# Approximate values from a learned model for materials that may not exist

| Crystal | Symmetry | System | Theory | Remark | Result |
|---|---|---|---|---|---|
| ScAc3S3O3 | Ibam | (010) surface | ML-DFT-r2SCAN | - | ionization energy 5.42 eV |
| bilayer MgF4 | - | - | ML-r²SCAN+rVV10 | this method failed a lab check | work of separation 0.307 J/m² |
| tetragonal MoO2(100)/AlN(11-20) stack, lattice match 2 | - | - | ML-r²SCAN+rVV10 with HSE06 band edges | this method failed a lab check | electron barrier 3.43 eV |
| Sc2Au2Ba | Pnma | (113) surface | ML-DFT-r2SCAN | - | work function 2.94 eV |
| Ca2GeB2O7 | P-42_1m | (100) surface | ML-DFT-r2SCAN | - | ionization energy 6.26 eV |
| BiGaCr6 | Pm-3 | (100) surface | ML-BEEF-vdW, on RPBE's structures | - | adsorption energy of H by BEEF-vdW -0.54 eV |
| Co3Ta2Si | P6_3/mmc | (11-22) surface | ML-DFT-r2SCAN | - | work function 4.41 eV |
| amorphous Si0.49Al0.34Ca0.17O1.107N0.369 | - | - | ML-DFT-r2SCAN | a learned potential made the glass | static dielectric constant 8.1 |
| PrPt4B | P21/c | (12-2) surface | ML-DFT-r2SCAN | - | work function 4.40 eV |
| VZr4C3 | P6_3/mmc | V and Zr on each other's sites, charge: 0 | ML-DFT-r2SCAN | - | energy to exchange two nearby atoms 1.52 eV |
| amorphous As16Sb6Te7Se71 | - | - | an ML model of a learned potential | - | density 4.50 g/cm³ |
| Sn6FeLa17O36 | P1 | - | ML-DFT-r2SCAN | - | mean electron effective mass 12.2 m_e |
| Re2CrTi | Fm-3m | - | ML-DFT-r2SCAN | - | formation energy -0.24 eV/atom |
| W5V3 | I4/mcm | (111) surface | ML-DFT-r2SCAN | - | work function 4.29 eV |
| ScBi2BO6 | P2_1/c | - | ML-DFT-r2SCAN | - | mean electron effective mass 0.73 m_e |
| ZrS2(0001) grown on YOF(0001) | - | - | ML-r²SCAN+rVV10 with HSE06 band edges | - | valence offset (film less substrate) 0.38 eV |